Surrogate-model predictions

| crystal | method | remark | interfacial work of separation [J/m²] |
|---|---|---|---|
| TiAl(101) [P4/mmm]/BiTaO4(010) [Pnna] | estimated r2SCAN+rVV10 | this method failed a lab check: work of separation | 1.4 |
| Im-3m Mo(100) on P4/mmm CuAu(101) | estimated r2SCAN+rVV10 | - | 3.4 |
| Zr2Si(101) [I4/mcm]/Sr2ZnN2(110) [I4/mmm] | estimated r2SCAN+rVV10 | this method failed a lab check: work of separation | 1.8 |
| KHoS2(10-11) [R-3m]/NiCl2(0001) [R-3m] | estimated r2SCAN+rVV10 | - | 0.2 |
| Co(10-11) [P6_3/mmc]/Pd(100) [Fm-3m] | estimated r2SCAN+rVV10 | - | 3.8 |
| TmTl(111) [Pm-3m]/W2C(010) [Pbcn] | estimated r2SCAN+rVV10 | - | 3.5 |
| C2/m Ni3Sn4(100) on Fd-3m TiW(111) [bcc (111)] | estimated r2SCAN+rVV10 | - | 4.4 |
| BaMg2Bi2(10-11) [P-3m1]/Ba2PbO4(112) [I4/mmm] | estimated r2SCAN+rVV10 | - | 1.3 |
| IrO2(100) [P4_2/mnm]/TiNb3O6(10-11) [R-3] | estimated r2SCAN+rVV10 | this method failed a lab check: work of separation | 1.9 |
| Fm-3m Ir(100) on P21 Te2O5(001) | estimated r2SCAN+rVV10 | this method failed a lab check: work of separation | 1.9 |
| Li2Se(110) [Fm-3m]/InOF(101) [Fddd] | estimated r2SCAN+rVV10 | - | 1.3 |
| HfB12(110) [Fm-3m]/ThRh3(110) [Pm-3m] | estimated r2SCAN+rVV10 | - | 5.7 |
| Cu3Au(111) coating on Al-terminated Ta2AlC(0001) | estimated r2SCAN+rVV10 | this method has passed no lab check, and failed one on pairs that react | 3.3 |
| IrO2(100) [P4_2/mnm]/Ni3Si(100) [Pm-3m] | estimated r2SCAN+rVV10 | - | 3.3 |
| LaPt2(111) [Fd-3m]/SnO2(101) [P4_2/mnm] | estimated r2SCAN+rVV10 | this method failed a lab check: work of separation | 3.6 |
| SrTiN2(001) [P4/nmm]/PbTi3O7(001) [P2_1/m] | estimated r2SCAN+rVV10 | - | 1.7 |
| Ti2AlN(0001) [P6_3/mmc]/SrMg(100) [Pm-3m] | estimated r2SCAN+rVV10 | - | 2.4 |
| I4/mcm Zr2Si(101) on Pm-3m HoMg(100) | estimated r2SCAN+rVV10 | - | 2.5 |
| V3S(100) [I-42m]/Ru(0001) [P6_3/mmc] | estimated r2SCAN+rVV10 | - | 4.3 |
| CoSn(0001) [P6/mmm]/ZrMo2(111) [Fd-3m] | estimated r2SCAN+rVV10 | - | 5 |
| LaCu2(0001) [P6/mmm]/AgAlTe2(101) [I-42d] | estimated r2SCAN+rVV10 | this method failed a lab check: work of separation | 1.5 |
| Pt2Si(101) [I4/mmm]/TiSe2(0001) [P-3m1] | estimated r2SCAN+rVV10 | - | 0.8 |
| Sc3InN(110) [Pm-3m]/Ti9Se2(010) [Pbam] | estimated r2SCAN+rVV10 | - | 1.9 |
| R-3m NaN3(11-20) on Fm-3m CaSe(100) | estimated r2SCAN+rVV10 | - | 0.4 |